crystal & space group & case & method & remark & result \\
\hline
Cu2NiLa & P-1 & (010)-oriented surface & ML-DFT-r2SCAN & - & γ_surf 1.2 J/m² \\
VSr4O6 & R-3c & - & ML-DFT-HSE06 & - & predicted band-gap energy 2.6 eV \\
Bi3Tl3Al2USrS12 & P-1 & (001)-oriented surface & ML-r2SCAN+rVV10 & - & ionization potential 4.5 eV \\
Bi2Fe2O5 & Pna21 & - & ML-HSE06, on the structure from r2SCAN+U & - & electronic dielectric constant 5.7 \\
amorphous Ge–Sb–P–S (15 at.% Ge, 33 at.% Sb, 17 at.% P and 35 at.% S) & - & - & ML-r2SCAN with HSE06's shift & a learned potential made the glass; this method failed a lab check & predicted E_g (Tauc) 0.7 eV \\
amorphous Ga–Ge–Te–Se (16 at.% Ga, 44 at.% Ge, 13 at.% Te and 27 at.% Se) & - & - & ML-r2SCAN+D3 & a learned potential made the glass & formation energy per atom -0.1 eV per atom \\
Re solute in W at 650 K & - & - & ML-DFT-r2SCAN & - & free energy of grain boundary segregation -0.6 eV \\
face-centered cubic platinum & - & dilute-limit Ga incorporation & ML-DFT-r2SCAN & - & enthalpy of solution from the pure element -1.8 eV \\
AuK5P2 & P63/mmc & O replacing P, growth conditions most conducive to defect formation & ML-r2SCAN+rVV10 with HSE06 band edges & further charges may be stable & formation energy for E_F in the middle of the band gap 1.5 eV \\
RbSbTeO6 & Imma & - & ML-DFT-r2SCAN & - & electron effective mass 0.4 m0 \\
bilayer MnGeTe3 & - & - & ML-r2SCAN+rVV10 & this method failed a lab check & work of adhesion (W_ad) 0.33 J/m² \\
In4MgCdSe4S4 & F-43m & - & ML-DD-r2SCANH with spin-orbit coupling & - & predicted band-gap energy 1.8 eV \\
amorphous Co–Ta–Hf (56 at.% Co, 29 at.% Ta and 15 at.% Hf) & - & - & ML-DFT-r2SCAN & a learned potential made the glass; the modulus is about 15% above a fully relaxed glass's & elastic modulus (E) 146 GPa \\
Ga2Pd3Zr2 & C2/m & - & ML-DFT-r2SCAN & - & bare plasma frequency ω_pl 3.4 eV \\
amorphous Sb50As3Se47 & - & - & ML-r2SCAN with HSE06's shift & a learned potential made the glass; this method failed a lab check & predicted E_g (Tauc) 0.8 eV \\
amorphous Ga–Ge–As–Te (23 at.% Ga, 25 at.% Ge, 24 at.% As and 28 at.% Te) & - & - & ML-r2SCAN+rVV10 & a learned potential made the glass & elastic modulus (E) 42 GPa \\